Estimated by a model fitted to DFT

At the ML-estimated HSE06 level, Sc on Hf's site next to interstitial Li in HfO2 [Pca21] shows an E_bind (isolated defects minus complex) for Fermi level in the middle of the gap of 0.46 eV.